# Values estimated by a neural network for real and hypothetical materials

Calculations on SiO2/HfO2 (amorphous, oxide dipole layer with Y/V = 75/25) with ML-r²SCAN (remark: a learned potential made the glass; this method failed a lab check; the HfO2 is largely crystalline) yield a Vth shift of -0.31 V.

Calculations on SiO2/HfO2 (amorphous, oxide dipole layer with Ca/Ge = 50/50) with ML-r²SCAN (remark: a learned potential made the glass; this method failed a lab check; the HfO2 is largely crystalline) yield a Vth shift of -0.47 V.

With ML-r²SCAN, we obtain for SiO2/HfO2 (amorphous, oxide dipole layer with Po/Rb = 75/25) (remark: a learned potential made the glass; this method failed a lab check; the HfO2 is largely crystalline) a Vth shift of -1.22 V.

Calculations on amorphous SiO2/HfO2 with an oxide layer of 75% Nb and 25% Y with ML-r²SCAN (remark: a learned potential made the glass; this method failed a lab check; the HfO2 is largely crystalline) yield a Vth shift of -0.18 V.